Predictions of a model fitted to DFT for possibly hypothetical materials:

ML-HSE06 with spin–orbit coupling run on HgCdS (18.75% Hg)–InP heterointerface (substrate: GaAs(001)) (remark: this method failed a lab check) finished: hole barrier from the first layer into the second = -0.80 eV
ML-HSE06 with spin–orbit coupling run on GaAs0.9375P0.0625/Al0.375Ga0.625P on Ge(110) (remark: this method failed a lab check) finished: hole barrier from the first layer into the second = 0.54 eV
ML-HSE06 with spin–orbit coupling run on InGaP (18.75% In)–CdMgS (12.5% Cd) heterointerface (substrate: GaAs(110)) (remark: this method failed a lab check) finished: hole barrier from the first layer into the second = 2.02 eV
ML-HSE06 with spin–orbit coupling run on ZnS0.0625Se0.9375/Al0.9375Ga0.0625As0.375P0.625 on ZnS0.5Se0.5(110) (remark: this method failed a lab check) finished: hole barrier from the first layer into the second = -0.21 eV
ML-HSE06 with spin–orbit coupling run on HgMgTe (31.25% Hg)–HgCdTe (68.75% Hg) heterointerface (substrate: Hg₀.₆₂₅Zn₀.₃₇₅Te(001)) (remark: this method failed a lab check) finished: hole barrier from the first layer into the second = -0.63 eV
ML-HSE06 with spin–orbit coupling run on InAs0.3125P0.6875/Al0.8125Ga0.1875As0.6875P0.3125 on GaAs(001) (remark: this method failed a lab check) finished: hole barrier from the first layer into the second = 0.48 eV
ML-HSE06 with spin–orbit coupling run on InGaAs (50% In)–In₀.₂₅Al₀.₇₅As₀.₅₆₂₅Sb₀.₄₃₇₅ heterointerface (substrate: InP(001)) (remark: this method failed a lab check) finished: hole barrier from the first layer into the second = -0.11 eV
ML-HSE06 with spin–orbit coupling run on InAs–Cd₀.₅₆₂₅Mg₀.₄₃₇₅S₀.₉₃₇₅Te₀.₀₆₂₅ heterointerface (substrate: InP(001)) (remark: this method failed a lab check) finished: hole barrier from the first layer into the second = 1.44 eV
ML-HSE06 with spin–orbit coupling run on CdMgSe (68.75% Cd)–Hg₀.₅₆₂₅Zn₀.₂₅Mg₀.₁₈₇₅S heterointerface (substrate: InP(001)) (remark: this method failed a lab check) finished: hole barrier from the first layer into the second = 0.06 eV
ML-HSE06 with spin–orbit coupling run on Zn₀.₂₅Cd₀.₇₅S₀.₅Te₀.₅–Hg₀.₃₁₂₅Cd₀.₀₆₂₅Mg₀.₆₂₅S heterointerface (substrate: Si₀.₈₇₅Ge₀.₁₂₅(001)) (remark: this method failed a lab check) finished: hole barrier from the first layer into the second = 1.42 eV
ML-HSE06 with spin–orbit coupling run on InP–HgCdS (25% Hg) heterointerface (substrate: In₀.₈₇₅Al₀.₁₂₅As(001)) (remark: this method failed a lab check) finished: hole barrier from the first layer into the second = 0.60 eV
ML-HSE06 with spin–orbit coupling run on In0.125Al0.25Ga0.625Sb/In0.625Al0.1875Ga0.1875As0.75Sb0.25 on In0.0625Ga0.9375Sb(001) (remark: this method failed a lab check) finished: hole barrier from the first layer into the second = 0.32 eV
ML-HSE06 with spin–orbit coupling run on InP–In₀.₅Al₀.₁₈₇₅Ga₀.₃₁₂₅P heterointerface (substrate: InP(110)) (remark: this method failed a lab check) finished: hole barrier from the first layer into the second = -0.06 eV
ML-HSE06 with spin–orbit coupling run on AlSbP (68.75% P)–InGaAs (62.5% In) heterointerface (substrate: InP(110)) (remark: this method failed a lab check) finished: hole barrier from the first layer into the second = -0.26 eV
ML-HSE06 with spin–orbit coupling run on InP–In₀.₉₃₇₅Al₀.₀₆₂₅As₀.₅P₀.₅ heterointerface (substrate: Al₀.₉₃₇₅Ga₀.₀₆₂₅P(001)) (remark: this method failed a lab check) finished: hole barrier from the first layer into the second = -0.31 eV
ML-HSE06 with spin–orbit coupling run on AlAsP (81.25% P)–GaPSb (43.75% Sb) heterointerface (substrate: Al₀.₀₆₂₅Ga₀.₉₃₇₅As(001)) (remark: this method failed a lab check) finished: hole barrier from the first layer into the second = -1.18 eV
ML-HSE06 with spin–orbit coupling run on In0.625Al0.375As0.0625P0.9375/Zn0.875Mg0.125S0.0625Se0.9375 on GaAs(001) (remark: this method failed a lab check) finished: hole barrier from the first layer into the second = 0.48 eV
ML-HSE06 with spin–orbit coupling run on In₀.₇₅Ga₀.₂₅As₀.₄₃₇₅P₀.₅₆₂₅–In₀.₄₃₇₅Al₀.₃₇₅Ga₀.₁₈₇₅As₀.₇₅Sb₀.₂₅ heterointerface (substrate: InP(001)) (remark: this method failed a lab check) finished: hole barrier from the first layer into the second = -0.35 eV
ML-HSE06 with spin–orbit coupling run on GaAs–ZnSSe (81.25% Se) heterointerface (substrate: In₀.₆₂₅Ga₀.₃₇₅P(110)) (remark: this method failed a lab check) finished: hole barrier from the first layer into the second = 1.02 eV
ML-HSE06 with spin–orbit coupling run on Si₀.₇₅Ge₀.₁₅₆₂₅Sn₀.₀₉₃₇₅–Ge heterointerface (substrate: Si₀.₂₅Ge₀.₇₅(001)) (remark: this method failed a lab check) finished: hole barrier from the first layer into the second = -0.48 eV
ML-HSE06 with spin–orbit coupling run on ZnCdSe (18.75% Zn)–GaPSb (37.5% Sb) heterointerface (substrate: Ge(001)) (remark: this method failed a lab check) finished: hole barrier from the first layer into the second = -0.89 eV
ML-HSE06 with spin–orbit coupling run on Ge–In₀.₈₇₅Al₀.₁₂₅As₀.₁₈₇₅P₀.₈₁₂₅ heterointerface (substrate: GaAs(001)) (remark: this method failed a lab check) finished: hole barrier from the first layer into the second = 0.79 eV
ML-HSE06 with spin–orbit coupling run on AlGaP (12.5% Al)–GaAsP (43.75% P) heterointerface (substrate: In₀.₃₇₅Al₀.₃₁₂₅Ga₀.₃₁₂₅P(110)) (remark: this method failed a lab check) finished: hole barrier from the first layer into the second = -0.27 eV
ML-HSE06 with spin–orbit coupling run on AlGaAs (81.25% Al)–GaAsSb (87.5% Sb) heterointerface (substrate: GaAs(001)) (remark: this method failed a lab check) finished: hole barrier from the first layer into the second = -1.52 eV
ML-HSE06 with spin–orbit coupling run on SiGe (43.75% Ge)–SiGe (31.25% Ge) heterointerface (substrate: GaAs₀.₄₃₇₅P₀.₅₆₂₅(001)) (remark: this method failed a lab check) finished: hole barrier from the first layer into the second = 0.09 eV
ML-HSE06 with spin–orbit coupling run on SiGe (53.125% Ge)–SiGe (25% Ge) heterointerface (substrate: GaAs(110)) (remark: this method failed a lab check) finished: hole barrier from the first layer into the second = 0.16 eV
ML-HSE06 with spin–orbit coupling run on AlPSb (25% Sb)–In₀.₆₂₅Al₀.₁₂₅Ga₀.₂₅P heterointerface (substrate: GaAs(001)) (remark: this method failed a lab check) finished: hole barrier from the first layer into the second = 0.21 eV
ML-HSE06 with spin–orbit coupling run on In₀.₆₈₇₅Al₀.₁₈₇₅Ga₀.₁₂₅P–Al₀.₅₆₂₅Ga₀.₄₃₇₅As₀.₆₂₅P₀.₃₇₅ heterointerface (substrate: Al₀.₃₇₅Ga₀.₆₂₅P(001)) (remark: this method failed a lab check) finished: hole barrier from the first layer into the second = 0.01 eV
ML-HSE06 with spin–orbit coupling run on ZnTe–MgSeTe (56.25% Te) heterointerface (substrate: Zn₀.₇₅Cd₀.₂₅Te(001)) (remark: this method failed a lab check) finished: hole barrier from the first layer into the second = 0.96 eV
ML-HSE06 with spin–orbit coupling run on InAs0.5P0.5/In0.6875Al0.3125As on InAs(001) (remark: this method failed a lab check) finished: hole barrier from the first layer into the second = -0.06 eV
ML-HSE06 with spin–orbit coupling run on InAlN (6.25% In)–InAlN (18.75% In) heterointerface (substrate: AlN(0001)) (remark: this method failed a lab check) finished: hole barrier from the first layer into the second = -0.41 eV
ML-HSE06 with spin–orbit coupling run on InGaAs (37.5% In)–In₀.₁₈₇₅Al₀.₃₁₂₅Ga₀.₅As heterointerface (substrate: InP(110)) (remark: this method failed a lab check) finished: hole barrier from the first layer into the second = 0.11 eV